A fitted model's guesses for real and hypothetical materials (not simulated directly)

| Formula | Symmetry | System | Functional | Remark | Result |
|---|---|---|---|---|---|
| MnPt on amorphous Al2O3 | - | - | ML-DFT (r2SCAN) | a learned potential made the glass; this method failed a lab check | WF_eff 4.8 eV |
| CsGaSiS4 | I-4 | Ga on Si's site | ML-hybrid DFT (HSE06) | further charges may be stable | (0/−) defect level above the top of the valence band 0.9 eV |
| Mg7Ga3P32Ru14 (120) surface | No. 28 | - | ML-r2SCAN+rVV10 | - | E_surf 1.6 J/m^2 |
| AlFeBa2 | No. 1 | - | ML-r2SCAN+rVV10 | - | Drude plasma energy ħΩ_p 1.4 eV |
| Sr3Ge10 | R-3m | - | ML-r2SCAN+rVV10 | - | shear modulus 36 GPa |
| LaAlO3(10−14) with a Rh(111) overlayer | - | - | ML-r2SCAN+rVV10 with HSE06 band edges | - | Schottky barrier to the conduction band 2.0 eV |
| GaCo3Sr | No. 107 | - | ML-DFT (PBEsol) | - | formation energy from the elements 0.0 eV per atom |
| ScRh6Al5 | Cmmm | (100) surface | ML-DFT (r2SCAN) | - | workfunction 4.6 eV |
| MgS0.125Se0.0625Te0.8125/In0.0625Al0.9375As on GaSb(001) | - | - | ML-HSE06 with spin–orbit coupling | this method failed a lab check | conduction band lineup (In0.0625Al0.9375As measured from MgS0.125Se0.0625Te0.8125) -0.7 eV |
| YLaOx glass (Y:La = 85:15) | - | - | ML-r2SCAN with HSE06's shift | a learned potential made the glass; this method failed a lab check | predicted Tauc gap energy E_T 5.2 eV |
| Ni3Ga2Ti8Li4O22 | No. 12 | - | ML-r2SCAN+U | - | shear modulus 71 GPa |
| InGaP (In content 12.5%)/Al0.0625Ga0.9375As0.25P0.75 heterostructure, pseudomorphic on Ge(110) | - | - | ML-HSE06 with spin–orbit coupling | this method failed a lab check | valence band lineup (In0.125Ga0.875P measured from Al0.0625Ga0.9375As0.25P0.75) -0.1 eV |